Approximate values from a learned model for known or invented materials.

Formula, Symmetry, Case, Functional, Remark, Result
BaCaBi, No. 129, -, ML-r2SCAN meta-GGA, -, formation energy from the elements -1.00 eV/atom
orthorhombic silver sulfate (111) on top of orthorhombic strontium bismuth tantalate (100), -, -, ML-r2SCAN+rVV10 with HSE06 band edges, -, barrier height for holes going from Ag2SO4 to SrBi2Ta2O9 1.11 eV
amorphous SiO2/HfO2 with an oxide layer of 75% Ba and 25% B, -, -, ML-r2SCAN meta-GGA, a learned potential made the glass; this method failed a lab check; the HfO2 is largely crystalline, threshold-voltage change (ΔVTH) -1.221 V
junction between indium arsenide and In0.375Al0.625As0.4375P0.5625 on AlAs(110), -, -, ML-HSE06 with spin–orbit coupling, this method failed a lab check, barrier height for electrons going from InAs to In0.375Al0.625As0.4375P0.5625 0.74 eV
tetragonal tungsten disilicide (001) deposited on hexagonal ruthenium(10-10), -, -, ML-r2SCAN+rVV10, this method failed a lab check, W_sep 5.25 J m⁻²
NbAs7 (2-1-12) surface, No. 149, -, ML-r2SCAN+rVV10, -, vacuum work function 4.80 eV
IrCu2Al4 (201) surface, No. 65, -, ML-r2SCAN meta-GGA, -, vacuum work function 4.54 eV
VCoSi on CdZnTe2(110), -, -, ML-r2SCAN meta-GGA, -, specific interfacial energy 1.86 J m⁻²
LaInAgSbS5, Pma2, -, ML-HSE06 hybrid DFT, -, electronic dielectric constant 7.71
SrPdAl4, No. 63, -, ML-r2SCAN meta-GGA, -, resistivity ρ at 300 K 19.8 μΩ-cm
amorphous Lu45Hf44Sr11 oxide, -, -, ML-r2SCAN meta-GGA, a learned potential made the glass, low-frequency dielectric constant 16.3
TiNb4Sn4Se, I4/mmm, -, ML-r2SCAN meta-GGA, -, resistivity ρ at 300 K 56 μΩ-cm
GdZrO4, P21/c, -, ML-r2SCAN meta-GGA, without LO-TO splitting, highest Γ-point phonon frequency 817 cm-1
LuB2 on BeTe(001), -, -, ML-r2SCAN meta-GGA, -, specific interfacial energy 0.70 J m⁻²
amorphous Se0.48Te0.44As0.08, -, -, ML-r2SCAN+rVV10, a learned potential made the glass, mass per unit volume 5.07 g/cm^3
BL AgSbP2Se6 (SG #148), -, -, ML-r2SCAN+rVV10, this method failed a lab check, work of separation W_sep 0.270 J m⁻²
BaAs2S4, P21/c, -, ML-r2SCAN+rVV10, -, me* 1.03 mₑ
YAl7O12 (111) surface, No. 15, -, ML-r2SCAN meta-GGA, -, ionization potential 6.46 eV
GaSe, No. 160, nitrogen on the selenium site (N_Se), ML-HSE06 hybrid DFT, further charges may be stable, acceptor ionization energy (0/-1) 0.18 eV
amorphous P39Sb38Te18Se5, -, -, ML-r2SCAN+rVV10, a learned potential made the glass, Young's modulus E 29.2 GPa
ZnBe3Te4, P-43m, "Ga on Be's site, in the growth that favours it most", ML-r2SCAN with HSE06 band edges, further charges may be stable, defect formation energy E^f for a mid-gap Fermi level 0.64 eV
amorphous silicon yttrium tungsten oxynitride (Si0.44Y0.43W0.13O1.393N0.348), -, -, ML-r2SCAN+rVV10, a learned potential made the glass, mass per unit volume 4.60 g/cm^3
"Fm-3m PbTe(100) on Fd-3m C(110), fit 2", -, -, ML-r2SCAN+rVV10, this method failed a lab check, W_sep 1.33 J m⁻²
HfNi2Ga on InAlAs2(110), -, -, ML-r2SCAN with HSE06 band edges, this method failed a lab check, n-type Schottky barrier 0.40 eV
N-terminated diamond(001) with a cobalt monoantimonide overlayer, -, -, ML-r2SCAN with HSE06 band edges, this method failed a lab check, n-type Schottky barrier 3.23 eV
TlPbRhF6, P-31c, -, ML-r2SCAN meta-GGA, -, mh 9.1 mₑ
monolayer hafnium disulfide/cadmium(10-10), -, -, ML-r2SCAN+rVV10 with HSE06 band edges, this method failed a lab check, n-type Schottky barrier 0.25 eV
monolayer GaSe on Ag(111), -, -, ML-r2SCAN+rVV10 with HSE06 band edges, this method failed a lab check, n-type Schottky barrier 0.59 eV
ScCuSi3, No. 10, -, ML-r2SCAN meta-GGA, -, free-carrier plasma frequency 3.25 eV
ScTa2O6F, No. 15, carriers: electrons, "ML-HSE06 without spin-orbit coupling, over all directions", -, me* 1.72 mₑ
TaTi2Nb12Al3Mo2, No. 164, -, ML-r2SCAN meta-GGA, -, free-carrier plasma frequency 3.25 eV
fcc In, -, W at infinite dilution, ML-r2SCAN meta-GGA, -, heat of solution ΔH_sol from the pure element 3.06 eV